ML-r2SCAN gives Ni and Si on each other's sites in Sc2Ni2Si3 (space group Cmcm) (charge: 0) an energy to exchange two nearby atoms of 1.34 eV.

ML-r2SCAN+rVV10 predicts that Bi(0001) deposited on MgO(001) (remark: this method failed a lab check) has a work of separation of 0.31 J/m².

ML-DD-RSH-CAM with spin-orbit coupling predicts that FrZnBrF2 (space group Pnma) has an estimated band gap of 7.02 eV.

ML-r2SCAN+rVV10 gives Pb₄Se₃Te (space group Cmmm, #65) an energy of formation of -0.61 eV/atom.